Surrogate-model predictions (not calculations).

[an ML model of a learned potential] melt-quenched amorphous Si–Y–O–N (31.1 at.% Si, 6.8 at.% Y, 41.6 at.% O and 20.5 at.% N): volumetric mass density = 3.10 g/cm3